ML estimates for known or invented materials:

ML-DFT-r2SCAN run on YPd3Sn2 (P63/mmc) finished: elastic tensor component C11 = 191 GPa
ML-DFT-r2SCAN run on orthorhombic Mn3Al2B4 (Immm, #71) finished: elastic tensor component C11 = 376 GPa
ML-DFT-r2SCAN run on triclinic ordered Zn0.5Cd0.5GeS3 (P1, #1) finished: elastic tensor component C11 = 64 GPa
ML-r2SCAN+rVV10 run on triclinic C17F22N2O2 (P1, #1) finished: elastic tensor component C11 = 24 GPa
ML-r2SCAN+rVV10 run on orthorhombic RbEr2Ag3Te5 (Cmcm, #63) finished: elastic tensor component C11 = 69 GPa
ML-DFT-r2SCAN run on orthorhombic Ba2ZnZrS5 (Cmc21, #36) finished: elastic tensor component C11 = 110 GPa
ML-r2SCAN+rVV10 run on B14H8S2 (P21/c) finished: elastic tensor component C11 = 36 GPa
ML-DFT-r2SCAN run on rhombohedral Ru2Rh4Pd (R-3m, #166) finished: elastic tensor component C11 = 529 GPa
ML-r2SCAN+rVV10 run on AcY2B3Se9 (P3m1) finished: elastic tensor component C11 = 80 GPa
ML-r2SCAN+rVV10 run on trigonal Sr3P2O2S6 (P-3m1, #164) finished: elastic tensor component C11 = 69 GPa
ML-r2SCAN+rVV10 run on monoclinic La5AuSn4 (C2/m, #12) finished: elastic tensor component C11 = 92 GPa
ML-DFT-r2SCAN run on tetragonal TiNiPtZn (I-4m2, #119) finished: elastic tensor component C11 = 235 GPa
ML-DFT-r2SCAN run on Sc4Zn3Co2 (P2/m) finished: elastic tensor component C11 = 137 GPa
ML-r2SCAN+rVV10 run on orthorhombic Hf5Bi4Pt (Immm, #71) finished: elastic tensor component C11 = 128 GPa
ML-DFT-r2SCAN run on tetragonal LiPt2H7 (I4/mmm, #139) finished: elastic tensor component C11 = 112 GPa
ML-DFT-r2SCAN run on monoclinic C9H7AgN2 (P21, #4) finished: elastic tensor component C11 = 27 GPa